Neural-network predictions for known or invented materials

orthorhombic Ga23KO34 (No. 38)
functional: ML-HSE06 hybrid DFT
static permittivity: 12.6

orthorhombic ZnNH2F (No. 25)
functional: ML-r2SCAN meta-GGA
static permittivity: 5.31

tetragonal Mg2GeP2N2 (No. 122)
functional: ML-r2SCAN meta-GGA
static permittivity: 12.0

tetragonal LiRbS (No. 129)
functional: ML-r2SCAN and r2SCAN+rVV10
static permittivity: 7.7

triclinic Ga4Sr3O9 (No. 2)
functional: ML-PBE0
static permittivity: 9.4

orthorhombic MnLiPO4 (No. 24)
functional: ML-r2SCAN+U and HSE06
static permittivity: 7.3

orthorhombic SnMg2S3 (No. 71)
functional: ML-r2SCAN and r2SCAN+rVV10
static permittivity: 72

TaH8C5N4O8 (Pmm2)
functional: ML-r2SCAN meta-GGA
static permittivity: 5.88

Na4La15Sm5S24O8 (P2/m)
functional: ML-r2SCAN and r2SCAN+rVV10
static permittivity: 17.0

tetragonal NiInK2F6 (No. 139)
functional: ML-r2SCAN+U and HSE06
static permittivity: 9.4

monoclinic AuNd3O6 (No. 13)
functional: ML-r2SCANh
static permittivity: 15.5

monoclinic VSrF7 (No. 11)
functional: ML-r2SCAN meta-GGA
static permittivity: 10.7

tetragonal Pb2La2O7 (No. 88)
functional: ML-r2SCAN+U and HSE06
static permittivity: 19.8

orthorhombic Sn3Y2Pb3S12 (No. 26)
functional: ML-r2SCAN and PBEsol+U
static permittivity: 33.7

monoclinic CrLi2O3 (No. 5)
functional: ML-r2SCANh
static permittivity: 16.4

Li3VO3 (P42/mnm)
functional: ML-r2SCAN meta-GGA
static permittivity: 10.5